Formula & Space group & System & Functional & Ionisation energy [eV] \\
\hline
Ba4Ga4SnSe12 & P-42_1c, #114 & (100) surface plane, from the bulk band edges & ML-r2SCAN+rVV10 & 5.4 \\